# Predictions of a model fitted to DFT for real and hypothetical materials (not calculations)

BiMgCa2Sb (space group No. 36) was studied in ML-r2SCAN+rVV10, where its bulk modulus B_0 equals 37.6 GPa.
Zr2NaK3Te6 (space group No. 12) was studied in ML-r2SCAN+rVV10, where its bulk modulus B_0 equals 28.8 GPa.